ML-r2SCAN predicts that Ti7Nb4GePt4N4 (space group P1) has a plasma frequency of 2.12 eV.

ML-r²SCAN+rVV10 gives Tb₂SeS (space group I4₁/amd) a plasma frequency of 5.47 eV.